tetragonal Ga2AsP (112) [zincblende (110)] with an orthorhombic P (010) overlayer by ML-r²SCAN+rVV10 (remark: this method failed a lab check) -> work of separation 0.30 J/m²
P63/mmc MoSe2(0001) on R-3 CaPdF6(01-12) by ML-r²SCAN+rVV10 (remark: this method failed a lab check) -> work of separation 0.27 J/m²
cubic Cs2SnCl6 (100) with an antifluorite Rh2P (100) overlayer by ML-r²SCAN+rVV10 (remark: this method failed a lab check) -> work of separation 0.42 J/m²
P4/nmm TaMoN(001) on R3m Ga3PO7(11-20) by ML-r²SCAN+rVV10 (remark: this method failed a lab check) -> work of separation 2.21 J/m²
F-43m GaSb(100) on P4/nmm ThOSe(001) by ML-r²SCAN+rVV10 (remark: this method failed a lab check) -> work of separation 0.48 J/m²
tetragonal HgCdTe2 (100) [zincblende (110)] with a cubic NaBr (110) overlayer, lattice match 3 by ML-r²SCAN+rVV10 (remark: this method failed a lab check) -> work of separation 0.36 J/m²
c-BN (100) with an orthorhombic Na2S5 (110) overlayer by ML-r²SCAN+rVV10 (remark: this method failed a lab check) -> work of separation 0.90 J/m²
tetragonal CuInS2 (101) with a cubic Ir (100) overlayer, lattice match 3 by ML-r²SCAN+rVV10 (remark: this method failed a lab check) -> work of separation 2.53 J/m²
L12 ScRh3 (100) with a TiO2 (112) [I41/amd] overlayer by ML-r²SCAN+rVV10 (remark: this method failed a lab check) -> work of separation 2.35 J/m²
fcc Au (100) with a trigonal Ti3O (10-10) overlayer by ML-r²SCAN+rVV10 (remark: this method failed a lab check) -> work of separation 3.94 J/m²
cubic CdS (100) with a tetragonal Ti5Si4 (001) overlayer by ML-r²SCAN+rVV10 (remark: this method failed a lab check) -> work of separation 2.43 J/m²
orthorhombic CaTiO3 (010) with an orthorhombic Ag3PS4 (100) overlayer, lattice match 3 by ML-r²SCAN+rVV10 (remark: this method failed a lab check) -> work of separation 0.69 J/m²
orthorhombic Ca2Sn (100) with a tetragonal Mn2Au (001) overlayer by ML-r²SCAN+rVV10 (remark: this method failed a lab check) -> work of separation 1.68 J/m²
tetragonal Sr2ZnN2 (001) with a cubic YMg (100) overlayer by ML-r²SCAN+rVV10 (remark: this method failed a lab check) -> work of separation 1.72 J/m²
I4/mmm Ba2ZrO4(110) on Cmcm InI(010) by ML-r²SCAN+rVV10 (remark: this method failed a lab check) -> work of separation 0.58 J/m²
cubic HfN (100) with a rhombohedral Al6Ge5 (10-11) overlayer by ML-r²SCAN+rVV10 (remark: this method failed a lab check) -> work of separation 1.93 J/m²
cubic PbTe (111) with an α-V3S (110) overlayer, lattice match 2 by ML-r²SCAN+rVV10 (remark: this method failed a lab check) -> work of separation 1.32 J/m²
P63/mmc Co(0001) on P42/mnm SnO2(101) by ML-r²SCAN+rVV10 (remark: this method failed a lab check) -> work of separation 2.45 J/m²
trigonal HfS2 (0001) with a monoclinic LuNbO4 (010) overlayer by ML-r²SCAN+rVV10 (remark: this method failed a lab check) -> work of separation 0.35 J/m²
hexagonal Nb5N6 (10-10) with a hexagonal PtSb (10-10) overlayer by ML-r²SCAN+rVV10 (remark: this method failed a lab check) -> work of separation 2.27 J/m²
hexagonal TaB2 (10-11) with an orthorhombic Sn2S3 (101) overlayer by ML-r²SCAN+rVV10 (remark: this method failed a lab check) -> work of separation 0.72 J/m²
Pnma LaGaO3(110) on P63/mmc GaSe(0001) by ML-r²SCAN+rVV10 (remark: this method failed a lab check) -> work of separation 0.32 J/m²
tetragonal CuGaSe2 (110) with a cubic RbBr (110) overlayer by ML-r²SCAN+rVV10 (remark: this method failed a lab check) -> work of separation 0.28 J/m²
rhombohedral Sb2Te2Se (0001) with a monoclinic ZrS3 (001) overlayer by ML-r²SCAN+rVV10 (remark: this method failed a lab check) -> work of separation 0.27 J/m²
cubic Cu3NbS4 (100) with a cubic Cs2TeBr6 (111) overlayer by ML-r²SCAN+rVV10 (remark: this method failed a lab check) -> work of separation 0.50 J/m²
pyrochlore La2Zr2O7 (110) with an orthorhombic Nb3B4 (001) overlayer by ML-r²SCAN+rVV10 (remark: this method failed a lab check) -> work of separation 1.36 J/m²
trigonal CaMg2As2 (0001) with an antiperovskite Ti3AlN (100) overlayer by ML-r²SCAN+rVV10 (remark: this method failed a lab check) -> work of separation 1.46 J/m²
RhAu (100) [Pm-3m] with a cubic TiN (100) overlayer by ML-r²SCAN+rVV10 (remark: this method failed a lab check) -> work of separation 3.00 J/m²
tetragonal Cu2CdSiTe4 (001) with a tetragonal AlInP2 (001) [zincblende (100)] overlayer by ML-r²SCAN+rVV10 (remark: this method failed a lab check) -> work of separation 1.08 J/m²
P-3m1 Ge2Sb2Te5(0001) on Fm-3m Pt(111) by ML-r²SCAN+rVV10 (remark: this method failed a lab check) -> work of separation 1.73 J/m²
rock-salt MgO (100) with a cubic NbRuSb (110) overlayer by ML-r²SCAN+rVV10 (remark: this method failed a lab check) -> work of separation 0.83 J/m²
cubic CaTe (100) with an orthorhombic Zn2SnO4 (001) [spinel (100)] overlayer by ML-r²SCAN+rVV10 (remark: this method failed a lab check) -> work of separation 1.11 J/m²